# Neural-network predictions

ML-r2SCAN+rVV10 with HSE06 band edges run on rhombohedral BaTiO3 (11-20) with a NbSi2 (10-10) overlayer (remark: this method failed a lab check) finished: Schottky barrier height for electrons = 0.22 eV
ML-r2SCAN+rVV10 with HSE06 band edges run on BaTe2 (101) with a ZrB12 (110) overlayer, coincidence cell 2 (remark: this method failed a lab check) finished: Schottky barrier height for electrons = 0.96 eV
ML-r2SCAN+rVV10 with HSE06 band edges run on tetragonal GeO2 (100) with a Pb (110) overlayer (remark: this method failed a lab check) finished: Schottky barrier height for electrons = -0.16 eV
ML-r2SCAN+rVV10 with HSE06 band edges run on Zr3GeO8 (001) with a Cu (111) overlayer (remark: this method failed a lab check) finished: Schottky barrier height for electrons = 1.38 eV
ML-r2SCAN+rVV10 with HSE06 band edges run on BeO (10-10) with a MoSi2 (101) overlayer (remark: this method failed a lab check) finished: Schottky barrier height for electrons = 4.98 eV
ML-r2SCAN+rVV10 with HSE06 band edges run on BAs (100) with a HfTe3 (001) overlayer (remark: this method failed a lab check) finished: Schottky barrier height for electrons = 1.49 eV
ML-r2SCAN+rVV10 with HSE06 band edges run on P4/mmm FePt(001) on R3m MoS2(0001) (remark: this method failed a lab check) finished: Schottky barrier height for electrons = 0.60 eV
ML-r2SCAN+rVV10 with HSE06 band edges run on Ca3V2O8 (11-2) with a Pt (111) overlayer (remark: this method failed a lab check) finished: Schottky barrier height for electrons = 1.67 eV